Rough figures, taken from calculations and perturbed at random

approximate r²SCAN gives diffusion of the O_Si-V_Si complex in 3C-SiC (neutral charge state, unpaired electrons: 2) (remark: The search reached its limit of time before it had tried every likely hop, so a lower path is likelier than usual; In r2SCAN the search met a form with two or more host atoms on other elements' sites, 4.7 eV under the path's top; The r2SCAN search in 128 sites also met a path whose top is at only about 6.1 eV; If the spin changes on the way, to 0 unpaired electrons, the barrier in r2SCAN could be as low as 4.90 eV, or lower if opposite spins part; If the spin changes on the way, to 0 unpaired electrons, the barrier in HSE06 could be as low as 5.23 eV, or lower if opposite spins part; In r2SCAN, in the smaller cell, this record's own spin lies at only 5.03 eV at the highest saddle of the path with 0 unpaired electrons) a migration barrier for 3D percolation of 7.72 eV.